Surrogate-model predictions

Crystal; Functional; Remark; Work of separation [J/m²]
calcium metaantimonate (10-12) (P-31m)/hafnium oxide (001) (P42/nmc) interface; ML-predicted r2SCAN+rVV10; -; 1.63
calcium chromate (100) (I41/amd)/lithium iodide (111) (Fm-3m) interface; ML-predicted r2SCAN+rVV10; -; 0.4
CoGa3(111) (P42/mnm)/boron(10-11) (R-3m) interface; ML-predicted r2SCAN+rVV10; this method failed a lab check: work of separation; 2.82
Pm-3n Nb3Sn(111) on P21/m PbTi3O7(101); ML-predicted r2SCAN+rVV10; this method failed a lab check: work of separation; 1.89
Zr3Te(110) (I-4)/BST50(110) (I4mm) [perovskite (100)] interface; ML-predicted r2SCAN+rVV10; this method failed a lab check: work of separation; 2.97
palladium monogermanide (011) (Pnma)/Nb3Se4(11-20) (P63/m) interface; ML-predicted r2SCAN+rVV10; -; 1.01
lanthanum(0001) (P63/mmc)/HgCdTe2(112) (P-4m2) [zincblende (110)] interface; ML-predicted r2SCAN+rVV10; this method failed a lab check: work of separation; 1.92
Pnma TiSi(001) on I-42d CuInS2(101); ML-predicted r2SCAN+rVV10; this method failed a lab check: work of separation; 1.48
Pm-3m YAg(100) on P63/mmc LiO(11-20); ML-predicted r2SCAN+rVV10; this method failed a lab check: work of separation; 6.77
platinum manganese (001) (P4/mmm)/magnesium silicon arsenide (001) (I-42d) interface; ML-predicted r2SCAN+rVV10; this method failed a lab check: work of separation; 2.37
hafnium ditelluride (0001) (P-3m1)/LaZn(111) (Pm-3m) interface; ML-predicted r2SCAN+rVV10; -; 1.2
yttrium oxyorthogermanate (20-1) (C2/c)/beryllium fluoride (01-11) (P3121) interface; ML-predicted r2SCAN+rVV10; -; 1.81
iron platinum (001) (P4/mmm)/zirconium dihydride (101) (I4/mmm) interface; ML-predicted r2SCAN+rVV10; -; 3.77
Pm-3m FeNi3(100) on I4/mmm Ba4As2O(001); ML-predicted r2SCAN+rVV10; this method failed a lab check: work of separation; 1.76
F-43m ScAuSn(110) on Pnma CaTiO3(100); ML-predicted r2SCAN+rVV10; -; 1.42
PtCoO2(01-12) (R-3m)/trinickel diselenide (11-20) (R32) interface; ML-predicted r2SCAN+rVV10; -; 2.46
titanium aluminide (101) (P4/mmm)/AlGaAs2(112) (P-4m2) [zincblende (110)] interface; ML-predicted r2SCAN+rVV10; this method failed a lab check: work of separation; 1.79
ScAlN2(100) (Pmc21) [wurtzite (11-20)]/thallium antimony telluride (11-20) (R-3m) interface; ML-predicted r2SCAN+rVV10; -; 0.82
zirconia(111) (P21/c)/Sr2In2O5(100) (Ima2) interface; ML-predicted r2SCAN+rVV10; -; 1.42
indium nitride (11-20) (P63mc)/barium zincate (01-12) (P3121) interface; ML-predicted r2SCAN+rVV10; -; 1.66
lithium(110)/thortveitite-structured yttrium disilicate (110) interface; ML-predicted r2SCAN+rVV10; this method failed a lab check: a work of adhesion's change between two substrates; 1.21
tantalum dioxide (110) (P42/mnm)/Cu3Au(110) (Pm-3m) interface; ML-predicted r2SCAN+rVV10; -; 1.45
sodium(100) (Im-3m)/TiRu(100) (Pm-3m) interface; ML-predicted r2SCAN+rVV10; -; 1.57
SrMg2N2(0001) (P-3m1)/tin selenide (100) (Pnma) interface; ML-predicted r2SCAN+rVV10; -; 0.63